Y5Zr2Zn27Ga8Co9 (C2) by ML-r2SCAN => interband contribution to ε2 at 3 eV 17.2
CoIrSb2 (#123) by ML-r2SCAN => interband contribution to ε2 at 3 eV 13.1
SnIrNd (#55) by ML-r2SCAN => interband contribution to ε2 at 3 eV 15.3
ordered Hf0.5Zr1.5Pd (#145) by ML-r2SCAN => interband contribution to ε2 at 3 eV 12.7
Al5InCa4Sr (#187) by ML-r2SCAN => interband contribution to ε2 at 3 eV 11.1
MoNi4Ga2Al5 (#123) by ML-r2SCAN => interband contribution to ε2 at 3 eV 14.3
PtY4SeS2 (#10) by ML-r2SCAN => interband contribution to ε2 at 3 eV 5.22
Hf3Mg2AlGa4Rh3 (Ima2) by ML-r2SCAN => interband contribution to ε2 at 3 eV 15.4
Pt2La (#191) by ML-r2SCAN => interband contribution to ε2 at 3 eV 18.0
MgSrBa3 (#221) by ML-r2SCAN => interband contribution to ε2 at 3 eV 3.60
Ba5GaCuSb9Au3 (#160) by ML-r²SCAN+rVV10 => interband contribution to ε2 at 3 eV 12.0
Pt3In5 (C2/m) by ML-r2SCAN => interband contribution to ε2 at 3 eV 12.9